Neural-network predictions for real and hypothetical materials (not simulated directly).

At the ML-DFT (r2SCAN) level, AcSiAlH (space group P3m1) shows an energy offset between the first and second valence bands of 0.037 eV. According to ML-DFT (r2SCAN), AgNa2PSe4 (space group I-42m) has an energy offset between the first and second valence bands of 0.283 eV. At the ML-r2SCAN+rVV10 level, NaAgMgSe2 (space group P2/c) shows an energy offset between the first and second valence bands of 0.207 eV. According to ML-DFT (r2SCAN), Mg3Zr2TiN6 (space group C2/m) has an energy offset between the first and second valence bands of 0.001 eV. At the ML-r2SCAN+rVV10 level, Cd(NH3)2Br2 (space group C2/m) shows an energy offset between the first and second valence bands of 0.228 eV. According to ML-r2SCAN+rVV10, Tl2Hg2Se3O (space group Cc) has an energy offset between the first and second valence bands of 0.140 eV. According to ML-r2SCAN+rVV10, AgIn2SbS2 (space group I-4m2) has an energy offset between the first and second valence bands of 0.002 eV. At the ML-DFT (r2SCAN) level, V3Zn8As3O23 (space group P-1) shows an energy offset between the first and second valence bands of 0.015 eV. At the ML-r2SCAN+rVV10 level, B6H21Cl3N2 (space group P2_1) shows an energy offset between the first and second valence bands of 0.000 eV. At the ML-r2SCAN+rVV10 level, Ba2LaGaS5 (space group P-1) shows an energy offset between the first and second valence bands of 0.012 eV. At the ML-r2SCAN+rVV10 level, LiGaTeS (space group I212121) shows an energy offset between the first and second valence bands of 0.230 eV. At the ML-DFT (r2SCAN) level, Rb2Mo2O7 (space group P-3m1) shows an energy offset between the first and second valence bands of 0.004 eV.